Machine-learning estimates, not calculations

With estimated r²SCAN+rVV10, we obtain for the Sc3InN(110)/Pd2Si(11-21) interface a W_sep of 2.68 J/m2.
Calculations on Im-3m W(110) on Fm-3m InTe(111) with estimated r²SCAN+rVV10 yield a W_sep of 2.34 J/m2.
Calculations on the PdSb2(100)/NbB(010) interface with estimated r²SCAN+rVV10 yield a W_sep of 2.9 J/m2.
Calculations on the In4Se3(010)/tetragonal PbTiO3(100) interface with estimated r²SCAN+rVV10 yield a W_sep of 0.34 J/m2.
Calculations on I-43d Cu15Si4(110) on Fm-3m ThO2(110) with estimated r²SCAN+rVV10 (remark: this method failed a lab check: work of separation) yield a W_sep of 1.25 J/m2.
With estimated r²SCAN+rVV10, we obtain for the Nb2Se(100)/Cr(100) interface a W_sep of 2.31 J/m2.
With estimated r²SCAN+rVV10, we obtain for the AuSn4(001)/Mo3Ga(100) interface a W_sep of 2.96 J/m2.
Calculations on the ErAs(100)/monoclinic Al2O3(100) interface with estimated r²SCAN+rVV10 (remark: this method failed a lab check: work of separation) yield a W_sep of 0.6 J/m2.